Surrogate-model predictions for materials that may not exist (not first-principles results):

ML-r²SCAN+rVV10 run on amorphous boron silicon potassium oxide (B0.45Si0.43K0.12O1.595) (remark: a learned potential made the glass) finished: gravimetric density = 2.08 g/cm^3
ML-r²SCAN+rVV10 run on amorphous P-Te-O-N (cation ratio P:Te = 67:33, N/(N+O) = 0.74) (remark: a learned potential made the glass) finished: gravimetric density = 3.92 g/cm^3
ML-r²SCAN+rVV10 run on a-Zn-Te-O (cation ratio Zn:Te = 82:18) (remark: a learned potential made the glass) finished: gravimetric density = 5.60 g/cm^3
ML-r²SCAN+rVV10 run on amorphous Ti43Pt38Si19 oxide (remark: a learned potential made the glass) finished: gravimetric density = 5.24 g/cm^3
ML-r²SCAN+rVV10 run on a-Si35.3P1.5O41.1N22.1 (remark: a learned potential made the glass) finished: gravimetric density = 2.57 g/cm^3
ML-r²SCAN+rVV10 run on amorphous S85B12Zr3 oxide (remark: a learned potential made the glass) finished: gravimetric density = 2.88 g/cm^3
ML-r²SCAN+rVV10 run on a-Sb-Ga (26 at.% Ga, balance Sb) (remark: a learned potential made the glass) finished: gravimetric density = 5.88 g/cm^3
ML-r²SCAN+rVV10 run on a-Si30.9Y6.3O45.8N17 (remark: a learned potential made the glass) finished: gravimetric density = 3.06 g/cm^3
ML-r²SCAN+rVV10 run on amorphous Si75Al9B9Mg7 oxide (remark: a learned potential made the glass) finished: gravimetric density = 2.27 g/cm^3
ML-r²SCAN+rVV10 run on a-Ge-Te-As (25 at.% Te and 16 at.% As, balance Ge) (remark: a learned potential made the glass) finished: gravimetric density = 5.34 g/cm^3
ML-r²SCAN+rVV10 run on amorphous germanium tantalum oxide (Ge0.69Ta0.31O2.155) (remark: a learned potential made the glass) finished: gravimetric density = 5.02 g/cm^3
ML-r²SCAN+rVV10 run on amorphous Hf79Al21 oxide (remark: a learned potential made the glass) finished: gravimetric density = 8.52 g/cm^3
ML-r²SCAN+rVV10 run on a-Se-As-S (24 at.% As and 19 at.% S, balance Se) (remark: a learned potential made the glass) finished: gravimetric density = 3.94 g/cm^3
ML-r²SCAN+rVV10 run on a-Si26.1Al5.6B5.6O50.2N12.5 (remark: a learned potential made the glass) finished: gravimetric density = 2.40 g/cm^3
ML-r²SCAN+rVV10 run on a-Te-Sn (41 at.% Sn, balance Te) (remark: a learned potential made the glass) finished: gravimetric density = 5.92 g/cm^3
ML-r²SCAN+rVV10 run on amorphous Si49La32Mg13Ti6 oxide (remark: a learned potential made the glass) finished: gravimetric density = 4.10 g/cm^3
ML-r²SCAN+rVV10 run on amorphous As38Ge25Te24Se13 (remark: a learned potential made the glass) finished: gravimetric density = 5.00 g/cm^3
ML-r²SCAN+rVV10 run on a-(Te0.5Ge0.5)O2 (remark: a learned potential made the glass) finished: gravimetric density = 4.91 g/cm^3
ML-r²SCAN+rVV10 run on a-B39.2Al2.5O49.5N8.7 (remark: a learned potential made the glass) finished: gravimetric density = 2.05 g/cm^3
ML-r2SCAN run on amorphous W58La25Zn17 (remark: a learned potential made the glass) finished: gravimetric density = 12.02 g/cm^3
ML-r²SCAN+rVV10 run on amorphous Si76Zr21B3 oxynitride with 16% N (remark: a learned potential made the glass) finished: gravimetric density = 2.96 g/cm^3
ML-r2SCAN run on amorphous Zr-Mo-W-B alloy (33 at.% Mo, 9 at.% W and 6 at.% B, balance Zr) (remark: a learned potential made the glass) finished: gravimetric density = 8.35 g/cm^3
ML-r²SCAN+rVV10 run on amorphous Zn55Bi45 oxide (remark: a learned potential made the glass) finished: gravimetric density = 7.33 g/cm^3
ML-r²SCAN+rVV10 run on amorphous W47Al38In15 oxide (remark: a learned potential made the glass) finished: gravimetric density = 5.22 g/cm^3